Surrogate-model predictions

crystal, theory, remark, work of separation (WoS) [J m⁻²]
Sc5Ge3(10-10) on barium stannate (110), ML-predicted r2SCAN+rVV10, this method failed a lab check: work of separation, 4.45
TaNi2(001) on Y2BiO2(103), ML-predicted r2SCAN+rVV10, -, 2.39